At the ML-r2SCAN level, ScMg₃Au₂ (space group Cmmm, orthorhombic) shows an ε_2^inter(0.75 eV) of 60.

According to ML-r2SCAN, LaMnIn₄ (space group Pmma, orthorhombic) has an ε_2^inter(0.75 eV) of 49.6.

According to ML-r2SCAN, AuIr (space group Pm3̄m, cubic) has an ε_2^inter(0.75 eV) of 76.

At the ML-r2SCAN level, Sr4Al2Sn6B2Pd5 (space group I-42d) shows an ε_2^inter(0.75 eV) of 32.0.

According to ML-r2SCAN, Au₆Al (space group P4/nbm, tetragonal) has an ε_2^inter(0.75 eV) of 75.

At the ML-r2SCAN level, Ca₅MgAlBi (space group P2₁/c, monoclinic) shows an ε_2^inter(0.75 eV) of 38.8.

At the ML-r2SCAN level, Ba3Ti2Sn2 (space group Immm) shows an ε_2^inter(0.75 eV) of 13.8.

According to ML-r2SCAN+rVV10, Au₃SbTe₂ (space group Immm, orthorhombic) has an ε_2^inter(0.75 eV) of 52.